Wherever a method is named below, the value is a machine-learned estimate of what it would give, not a calculation or measurement. Some random noise has been added.

Entry for the nickel interstitial where YSi meets Ge(110) (remark: an idealized interface): estimated r2SCAN segregation energy per dopant atom = about -1.5 eV.
Estimated HSE06 puts the complex binding energy for neutral pair from neutral constituents (positive = bound) for the complex formed by oxygen-site phosphorus and hydrogen in an interstitial position in α-quartz GeO2 at 2.97 eV.
Here the binding energy (positive if they attract) (between neutral defects) for a nearest-neighbor Nb_Si–Au_Ge pair in zinc-blende Si₀.₅Ge₀.₅ (ordered alloy) is given by estimated HSE06 as 1.7 eV.
The predicted binding energy of the complex (neutral defects, positive if bound) for the Ru_Zn–Sb_Zn complex in cubic zinc telluride, using estimated HSE06, is 1.0 eV.
Estimated HSE06 puts the binding energy (positive if they attract) (between neutral defects) for a substitutional Cu impurity paired with a substitutional W impurity in diamond-cubic Ge (Fd-3m) at 0.76 eV.
